Machine-learning estimates, not calculations

Formula; System; Theory; Binding energy (positive = bound) for Li_{Al}^{1-} + Mn_{Al}^{1+} -> (Li_{Al}–Mn_{Al})^{0} [eV]
w-aluminium nitride; Mn_{Al}–Li_{Al} center; ML-predicted HSE06; 1.38